According to ML-r2SCAN meta-GGA, the triclinic Tm3AgO6(1-10) surface (space group #2) has a surface energy γ of 1.06 J m-2.
According to ML-r2SCAN with hybrid band edges, an a-Ti0.5Y0.5O1.07N0.46/Si3Ge stack (remark: a learned potential made the glass; this method failed a lab check) has a conduction band step from the semiconductor to the insulator of 0.85 eV.
At the ML-r2SCAN meta-GGA level, Ta alloyed with Bi (T = 600 K) shows a free energy of grain boundary segregation of -0.74 eV.
According to ML-r2SCAN meta-GGA, an amorphous SiO2/HfO2 gate stack with 75% Ac–25% Gd oxide dipole layer (remark: a learned potential made the glass; this method failed a lab check; the HfO2 is largely crystalline) has a ΔV_th of -0.579 V.
According to ML-r2SCAN meta-GGA, BeCu2F6 (space group P21/c) has a conduction-band effective mass of 27.7 m_0.
According to ML-r2SCAN meta-GGA, YbPdAl2 (space group P-31m) has a K_0 of 83 GPa.
According to ML-HSE06 hybrid DFT, CaAl2Se4 (space group P-3m1) has a predicted bandgap energy of 1.71 eV.
At the ML-r2SCAN+rVV10 level, the hexagonal Pd5AlTe2(10-10) surface (space group #187) shows a work function of 4.74 eV.
At the ML-HSE06 + spin-orbit coupling level, gallium antimonide/In0.25Al0.75As0.5Sb0.5 on GaSb(001) (remark: this method failed a lab check) shows a conduction band step from the first layer to the second layer of 0.24 eV.
At the ML-r2SCAN meta-GGA level, ScPt3 in contact with Ga2AsP(001) shows an interfacial energy of 0.49 J m-2.
According to ML-r2SCAN with hybrid band edges, an a-Be0.6Zr0.4O1.4/1L-MoS2 stack (remark: a learned potential made the glass; this method failed a lab check) has a conduction band step from the semiconductor to the insulator of 2.61 eV.
According to ML-r2SCAN meta-GGA, cubic Ce2Rh2O7 (space group #227) has a predicted bandgap energy of 0.54 eV.
At the ML-r2SCAN+rVV10 level, 1L-phosphorene supported on rhodium(100) shows a work of adhesion W_adh for rigid separation of 4.76 J m-2.
At the ML-r2SCAN+U and HSE06 level, orthorhombic CoCl2·H2O (space group #33) shows a low-frequency dielectric constant of 6.6.
According to ML-HSE06 hybrid DFT, trigonal Pb4SbP3 (space group #147) has a predicted bandgap energy of 0.18 eV.
At the ML-r2SCAN+rVV10 level, monoclinic K22V2Bi10PbO28 (space group #12) shows a K_0 of 36.2 GPa.